{"formula": "InGaAs2", "sg": "I-42d", "case": "interstitial H, in the growth that favours it most", "xc": "ML-r²SCAN+rVV10 with HSE06 band edges", "remark": "further charges may be stable", "formation energy for EF in the middle of the band gap [eV]": 1.73}
{"formula": "potassium hexafluoroarsenate(V)", "sg": "R-3m, rhombohedral", "case": "Cl_F defect, in the growth limit that most favours this defect", "xc": "ML-r²SCAN with HSE06 band edges", "remark": "further charges may be stable", "formation energy for EF in the middle of the band gap [eV]": 0.64}
{"formula": "La3SbS6", "sg": "Cmc21", "case": "interstitial H, in the growth that favours it most", "xc": "ML-r²SCAN+rVV10 with HSE06 band edges", "remark": "further charges may be stable", "formation energy for EF in the middle of the band gap [eV]": 1.02}
{"formula": "TeO2", "sg": "P212121", "case": "interstitial Cu, in the growth that favours it most", "xc": "ML-r²SCAN with HSE06 band edges", "remark": "further charges may be stable", "formation energy for EF in the middle of the band gap [eV]": 1.20}
{"formula": "antifluorite magnesium methanide", "case": "Fe_i defect", "xc": "an ML model of the study of a defect (r²SCAN, against HSE06's band edges)", "remark": "further charges may be stable", "E_form (mid-gap Fermi level, growth conditions favoring the defect) [eV]": 3.26}
{"formula": "thallous triiodide", "sg": "Pnma, orthorhombic", "case": "H_i defect, in the growth limit that most favours this defect", "xc": "ML-r²SCAN+rVV10 with HSE06 band edges", "remark": "further charges may be stable", "formation energy for EF in the middle of the band gap [eV]": 1.38}
{"formula": "kesterite SnZnCuAgSe4", "case": "Sr_Ag defect, in the growth limit that most favours this defect", "xc": "ML-r²SCAN+rVV10 with HSE06 band edges", "remark": "further charges may be stable", "formation energy for EF in the middle of the band gap [eV]": 1.64}
{"formula": "Ti2CaO5", "sg": "P-1, triclinic", "case": "Ti_Ca defect, in the growth limit that most favours this defect", "xc": "ML-r²SCAN with HSE06 band edges", "remark": "further charges may be stable", "formation energy for EF in the middle of the band gap [eV]": -2.03}
{"formula": "Sr4SbPO", "sg": "I4mm, tetragonal", "case": "Zn_Sr defect, in the growth limit that most favours this defect", "xc": "ML-r²SCAN+rVV10 with HSE06 band edges", "remark": "further charges may be stable", "formation energy for EF in the middle of the band gap [eV]": 1.38}
{"formula": "Al4MgAs4Te", "sg": "P21, monoclinic", "case": "Cr_Al defect, in the growth limit that most favours this defect", "xc": "ML-r²SCAN+rVV10 with HSE06 band edges", "remark": "further charges may be stable", "formation energy for EF in the middle of the band gap [eV]": 1.37}
{"formula": "GeCN3H6I3", "sg": "P21/c", "case": "Sn on Ge's site", "xc": "an ML model of the study of a defect (r²SCAN+rVV10, against HSE06's band edges)", "remark": "further charges may be stable", "E_form (mid-gap Fermi level, growth conditions favoring the defect) [eV]": 0.23}
{"formula": "Ga6Ca5O14", "sg": "Cmc21, orthorhombic", "case": "Mn_Ga defect", "xc": "an ML model of the study of a defect (r²SCAN, against HSE06's band edges)", "remark": "further charges may be stable", "E_form (mid-gap Fermi level, growth conditions favoring the defect) [eV]": 0.82}
{"formula": "AgBSe2", "sg": "I-42d, tetragonal", "case": "Y_Ag defect, in the growth limit that most favours this defect", "xc": "ML-r²SCAN with HSE06 band edges", "remark": "further charges may be stable", "formation energy for EF in the middle of the band gap [eV]": 3.80}
{"formula": "ZnMg4Te5", "sg": "R3m, rhombohedral", "case": "Co_Mg defect", "xc": "an ML model of the study of a defect (r²SCAN+rVV10, against HSE06's band edges)", "remark": "further charges may be stable", "E_form (mid-gap Fermi level, growth conditions favoring the defect) [eV]": 0.55}
{"formula": "RbKAgCl3", "sg": "P21/m", "case": "interstitial Se", "xc": "an ML model of the study of a defect (r²SCAN+rVV10, against HSE06's band edges)", "remark": "further charges may be stable", "E_form (mid-gap Fermi level, growth conditions favoring the defect) [eV]": 1.75}
{"formula": "Na2CdSiSe4", "sg": "Pmn21", "case": "interstitial H", "xc": "an ML model of the study of a defect (r²SCAN, against HSE06's band edges)", "remark": "further charges may be stable", "E_form (mid-gap Fermi level, growth conditions favoring the defect) [eV]": 1.58}
{"formula": "Pb3MgS4", "sg": "P4/mmm", "case": "interstitial Pb, in the growth that favours it most", "xc": "ML-r²SCAN with HSE06 band edges", "remark": "further charges may be stable", "formation energy for EF in the middle of the band gap [eV]": 2.10}
{"formula": "BaB2S4", "sg": "P21/c", "case": "S on Ba's site, in the growth that favours it most", "xc": "ML-r²SCAN with HSE06 band edges", "remark": "further charges may be stable", "formation energy for EF in the middle of the band gap [eV]": 0.89}
{"formula": "Cd3BeS4", "sg": "I-42m", "case": "interstitial Be, in the growth that favours it most", "xc": "ML-r²SCAN+rVV10 with HSE06 band edges", "remark": "further charges may be stable", "formation energy for EF in the middle of the band gap [eV]": 1.21}
{"formula": "Na6Ge3P2W2O20", "sg": "C2, monoclinic", "case": "Na_P defect, in the growth limit that most favours this defect", "xc": "ML-r²SCAN with HSE06 band edges", "remark": "further charges may be stable", "formation energy for EF in the middle of the band gap [eV]": 4.60}
{"formula": "Y2MgTe4", "sg": "Pnma, orthorhombic", "case": "H_i defect", "xc": "an ML model of the study of a defect (r²SCAN+rVV10, against HSE06's band edges)", "remark": "further charges may be stable", "E_form (mid-gap Fermi level, growth conditions favoring the defect) [eV]": 1.64}
{"formula": "Ga2S3", "sg": "P1", "case": "Se on S's site, in the growth that favours it most", "xc": "ML-r²SCAN+rVV10 with HSE06 band edges", "remark": "further charges may be stable", "formation energy for EF in the middle of the band gap [eV]": 0.10}
{"formula": "Sr2VN3", "sg": "Cmce", "case": "W on V's site, in the growth that favours it most", "xc": "ML-r²SCAN with HSE06 band edges", "remark": "further charges may be stable", "formation energy for EF in the middle of the band gap [eV]": -0.61}
{"formula": "rubidium magnesium trifluoride", "sg": "P63/mmc, hexagonal", "case": "Ba_Rb defect, in the growth limit that most favours this defect", "xc": "ML-r²SCAN with HSE06 band edges", "remark": "further charges may be stable", "formation energy for EF in the middle of the band gap [eV]": -1.94}
{"formula": "CuYS2", "sg": "Pnma, orthorhombic", "case": "H_i defect, in the growth limit that most favours this defect", "xc": "ML-r²SCAN with HSE06 band edges", "remark": "further charges may be stable", "formation energy for EF in the middle of the band gap [eV]": 1.74}
{"formula": "Sc5Y3O12", "sg": "Ia-3d, cubic", "case": "Vac_Sc defect, in the growth limit that most favours this defect", "xc": "ML-r²SCAN with HSE06 band edges", "remark": "further charges may be stable", "formation energy for EF in the middle of the band gap [eV]": 2.11}
{"formula": "GaSrLi3Se4", "sg": "Pca21, orthorhombic", "case": "Vac_Se defect, in the growth limit that most favours this defect", "xc": "ML-r²SCAN+rVV10 with HSE06 band edges", "remark": "further charges may be stable", "formation energy for EF in the middle of the band gap [eV]": 1.83}
{"formula": "PtGeSe", "sg": "Pca21, orthorhombic", "case": "Ga_i defect", "xc": "an ML model of the study of a defect (r²SCAN+rVV10, against HSE06's band edges)", "remark": "further charges may be stable", "E_form (mid-gap Fermi level, growth conditions favoring the defect) [eV]": 2.94}
{"formula": "Mg3As2", "sg": "P-3m1", "case": "Cu on Mg's site, in the growth that favours it most", "xc": "ML-r²SCAN+rVV10 with HSE06 band edges", "remark": "further charges may be stable", "formation energy for EF in the middle of the band gap [eV]": 0.59}
{"formula": "zinc metasilicate", "sg": "R3c, rhombohedral", "case": "H_i defect", "xc": "an ML model of the study of a defect (r²SCAN, against HSE06's band edges)", "remark": "further charges may be stable", "E_form (mid-gap Fermi level, growth conditions favoring the defect) [eV]": 1.39}
{"formula": "LiAgZnSnTe4", "sg": "I-4", "case": "interstitial H", "xc": "an ML model of the study of a defect (r²SCAN+rVV10, against HSE06's band edges)", "remark": "further charges may be stable", "E_form (mid-gap Fermi level, growth conditions favoring the defect) [eV]": 1.71}
{"formula": "Zn2TeS", "sg": "P3m1, trigonal", "case": "Ge_S defect, in the growth limit that most favours this defect", "xc": "ML-r²SCAN+rVV10 with HSE06 band edges", "remark": "further charges may be stable", "formation energy for EF in the middle of the band gap [eV]": 1.62}